According to ML-HSE06 + spin-orbit coupling, the CdTe–CdₓMg₁₋ₓSe (x = 0.625) heterointerface, (001) orientation, at the in-plane lattice constant of InP (remark: this method failed a lab check) has a conduction-band edge of the second layer above that of the first layer of -0.33 eV.

At the ML-HSE06 + spin-orbit coupling level, the Zn₀.₁₈₇₅Cd₀.₈₁₂₅Se₀.₆₂₅Te₀.₃₇₅–InₓGa₁₋ₓSb (x = 0.0625) heterointerface, (001) orientation, at the in-plane lattice constant of GaSb (remark: this method failed a lab check) shows a conduction-band edge of the second layer above that of the first layer of 0.31 eV.

According to ML-HSE06 + spin-orbit coupling, the CdS₁₋ₓTeₓ (x = 0.75)–CdₓMg₁₋ₓTe (x = 0.8125) heterointerface, (001) orientation, at the in-plane lattice constant of CdTe (remark: this method failed a lab check) has a conduction-band edge of the second layer above that of the first layer of 0.43 eV.

According to ML-HSE06 + spin-orbit coupling, the GaAs₁₋ₓPₓ (x = 0.1875)–In₀.₃₁₂₅Ga₀.₆₈₇₅As₀.₂₅P₀.₇₅ heterointerface, (001) orientation, at the in-plane lattice constant of GaAs (remark: this method failed a lab check) has a conduction-band edge of the second layer above that of the first layer of 0.03 eV.

According to ML-HSE06 + spin-orbit coupling, the InₓGa₁₋ₓP (x = 0.5)–In₀.₅Al₀.₃₁₂₅Ga₀.₁₈₇₅P heterointerface, (110) orientation, at the in-plane lattice constant of Si₀.₇₅Ge₀.₂₅ (remark: this method failed a lab check) has a conduction-band edge of the second layer above that of the first layer of -0.07 eV.

At the ML-HSE06 + spin-orbit coupling level, the InₓGa₁₋ₓAs (x = 0.625)–In₀.₉₃₇₅Ga₀.₀₆₂₅As₀.₄₃₇₅P₀.₅₆₂₅ heterointerface, (001) orientation, at the in-plane lattice constant of GaSb (remark: this method failed a lab check) shows a conduction-band edge of the second layer above that of the first layer of 0.23 eV.

At the ML-HSE06 + spin-orbit coupling level, the MgS–InₓAl₁₋ₓAs (x = 0.3125) heterointerface, (001) orientation, at the in-plane lattice constant of In₀.₆₂₅Al₀.₃₇₅As (remark: this method failed a lab check) shows a conduction-band edge of the second layer above that of the first layer of -0.28 eV.

According to ML-HSE06 + spin-orbit coupling, the ZnSe–InₓAl₁₋ₓSb (x = 0.25) heterointerface, (001) orientation, at the in-plane lattice constant of InP (remark: this method failed a lab check) has a conduction-band edge of the second layer above that of the first layer of 0.41 eV.

At the ML-HSE06 + spin-orbit coupling level, the In₀.₃₇₅Ga₀.₆₂₅As₀.₉₃₇₅Sb₀.₀₆₂₅–InₓGa₁₋ₓP (x = 0.4375) heterointerface, (001) orientation, at the in-plane lattice constant of GaAs (remark: this method failed a lab check) shows a conduction-band edge of the second layer above that of the first layer of 0.55 eV.

At the ML-HSE06 + spin-orbit coupling level, the HgₓZn₁₋ₓS (x = 0.5)–ZnSe₁₋ₓTeₓ (x = 0.0625) heterointerface, (110) orientation, at the in-plane lattice constant of GaAs (remark: this method failed a lab check) shows a conduction-band edge of the second layer above that of the first layer of 1.00 eV.

According to ML-HSE06 + spin-orbit coupling, the InₓGa₁₋ₓAs (x = 0.6875)–AlAs₁₋ₓSbₓ (x = 0.9375) heterointerface, (001) orientation, at the in-plane lattice constant of InP (remark: this method failed a lab check) has a conduction-band edge of the second layer above that of the first layer of 0.98 eV.

According to ML-HSE06 + spin-orbit coupling, the InₓGa₁₋ₓP (x = 0.125)–InₓAl₁₋ₓP (x = 0.0625) heterointerface, (001) orientation, at the in-plane lattice constant of GaP (remark: this method failed a lab check) has a conduction-band edge of the second layer above that of the first layer of -0.54 eV.

According to ML-HSE06 + spin-orbit coupling, AlAs0.375Sb0.625/Hg0.125Zn0.875Se0.3125Te0.6875 on InAs(001) (remark: this method failed a lab check) has a conduction-band edge of the second layer above that of the first layer of -0.30 eV.

At the ML-HSE06 + spin-orbit coupling level, In0.5625Ga0.4375As0.125P0.875/In0.5625Ga0.4375As0.0625P0.9375 on GaSb(001) (remark: this method failed a lab check) shows a conduction-band edge of the second layer above that of the first layer of 0.04 eV.

At the ML-HSE06 + spin-orbit coupling level, AlAs0.25P0.75/Ge on AlAs0.9375P0.0625(001) (remark: this method failed a lab check) shows a conduction-band edge of the second layer above that of the first layer of 0.33 eV.

At the ML-HSE06 + spin-orbit coupling level, the Hg₀.₃₇₅Cd₀.₁₂₅Mg₀.₅Te–Zn₀.₁₈₇₅Mg₀.₈₁₂₅S₀.₀₆₂₅Te₀.₉₃₇₅ heterointerface, (110) orientation, at the in-plane lattice constant of MgTe (remark: this method failed a lab check) shows a conduction-band edge of the second layer above that of the first layer of 0.74 eV.